Estimated by a model fitted to DFT

Se on C's site next to a vacancy of C in 4H-SiC [P63mc] was studied in estimated HSE06, where its binding energy (positive if they attract) (between neutral defects) equals 2.84 eV. N on As's site next to Zn on B's site in cubic BAs [F-43m] was studied in ML-HSE06, where its binding energy (positive if they attract) (between neutral defects) equals 1.1 eV. Within ML-HSE06, the N_i-Ba_Hf associate in monoclinic HfO2 is found to have a binding energy (positive if they attract) (Ba_Hf(-2) + N_i(-3) → Ba_Hf–N_i(-5)) of -0.73 eV. Within ML-predicted HSE06, the Ta_Ga-Al_Ga associate in GaP is found to have a binding energy (positive if they attract) (Al_Ga(0) + Ta_Ga(+1) → Al_Ga–Ta_Ga(+1)) of 0.02 eV. The Mg_Ge-Ga_Si associate in zinc-blende Si0.5Ge0.5 (ordered alloy structure) was studied in ML-estimated HSE06, where its binding energy (positive if they attract) (between neutral defects) equals 0.64 eV. The Na_i-K_i associate in α-quartz SiO2 was studied in estimated HSE06, where its binding energy (positive if they attract) (K_i(-1) + Na_i(+1) → K_i–Na_i(0)) equals 1.94 eV. The Te_O-Sb_Ge associate in argutite (GeO2) was studied in ML-predicted HSE06, where its binding energy (positive if they attract) (Sb_Ge(+1) + Te_O(0) → Sb_Ge–Te_O(+1)) equals -0.03 eV. N on O's site next to N on O's site in ZrSiO4 [I41/amd] was studied in surrogate HSE06, where its binding energy (positive if they attract) (between neutral defects) equals 1.19 eV. Within ML-predicted HSE06, Cd on Mg's site next to interstitial Co in MgO [Fm-3m] is found to have a binding energy (positive if they attract) (Cd_Mg(0) + Co_i(+2) → Cd_Mg–Co_i(+2)) of 0.17 eV. Within ML-predicted HSE06, the Cu_i-Bi_Si associate in Si is found to have a binding energy (positive if they attract) (Bi_Si(0) + Cu_i(0) → Bi_Si–Cu_i(0)) of 0.31 eV. Within ML-predicted HSE06, the V_Zr-La_Zr associate in ordered Hf0.5Zr0.5O2 [Pc] (ordered alloy structure) is found to have a binding energy (positive if they attract) (La_Zr(-1) + v_Zr(-1) → La_Zr–v_Zr(-2)) of 0.56 eV. Within surrogate HSE06, the Co_i-Ga_B associate in c-BN is found to have a binding energy (positive if they attract) (Fermi level at mid-gap) of 0.18 eV. The K_i-Cl_S associate in zinc-blende ZnS [F-43m] was studied in ML-HSE06, where its binding energy (positive if they attract) (Cl_S(+1) + K_i(+1) → Cl_S–K_i(+2)) equals -0.36 eV. Within estimated HSE06, the Cl_O-C_O associate in bixbyite In2O3 [Ia-3] is found to have a binding energy (positive if they attract) (C_O(+2) + Cl_O(+1) + 2 e⁻ → C_O–Cl_O(+1)) of 0.06 eV. Within estimated HSE06, Ta on In's site next to Zn on Ga's site in CuAu-I ordered InGaAs2 [P-4m2] (an ordered alloy) is found to have a binding energy (positive if they attract) (Ta_In(+2) + Zn_Ga(-1) → Ta_In–Zn_Ga(+1)) of 0.52 eV. The Ga_i-Zn_Ga associate in GaAs was studied in ML-estimated HSE06, where its binding energy (positive if they attract) (between neutral defects) equals 1.93 eV.